Surrogate-model predictions

* baddeleyite-type HfO₂, Fe–Y complex (FeHf–YHf): ML-estimated hybrid DFT (HSE06) (remark: shallow levels aren't counted) transition level ε(2+/+) measured from the VBM 0.06 eV
* 4H-SiC, As–C complex (As_C–Cᵢ): ML-hybrid DFT (HSE06) (remark: shallow levels aren't counted) transition level ε(+/0) measured from the VBM 2.04 eV
* alpha-quartz SiO2 in P3221, interstitial F next to interstitial O: ML-predicted hybrid DFT (HSE06) (remark: shallow levels aren't counted) transition level ε(+/0) measured from the VBM 0.61 eV
* alpha-Al₂O₃, Cu interstitial paired with the vanadium interstitial: ML-predicted hybrid DFT (HSE06) (remark: shallow levels aren't counted) transition level ε(4+/3+) measured from the VBM 2.11 eV